Surrogate-model predictions

formula & space group & system & method & remark & result \\
\hline
sapphire (aluminum(III) oxide) & - & Hf substituting for Al paired with Sb substituting for Al (HfAl–SbAl) & surrogate HSE06 & shallow levels aren't counted & transition level above valence band (0/-1) 6.19 eV \\
monoclinic hafnium(IV) oxide & P2$_1$/c & interstitial Cr paired with interstitial Mn (Cr$_\text{i}$–Mn$_\text{i}$) & estimated HSE06 & shallow levels aren't counted & transition level above valence band (+7/+6) 1.05 eV \\
wurtzite gallium mononitride & P6$_3$mc & interstitial Co paired with interstitial F (Co$_\text{i}$–F$_\text{i}$) & ML-estimated HSE06 & shallow levels aren't counted & transition level above valence band (+2/+1) 0.61 eV \\
wurtzite AlN & P63mc & Mn on Al's site next to Mn on Al's site & surrogate HSE06 & shallow levels aren't counted & transition level above valence band (+1/0) 1.24 eV \\
α-quartz SiO2 & P3221 & Be on Si's site next to P on Si's site & ML-estimated HSE06 & shallow levels aren't counted & transition level above valence band (0/-1) 2.08 eV \\
4H-carborundum & P6$_3$mc & Cl substituting for C paired with Ti substituting for Si (ClC–TiSi) & ML-predicted HSE06 & shallow levels aren't counted & transition level above valence band (0/-1) 2.73 eV \\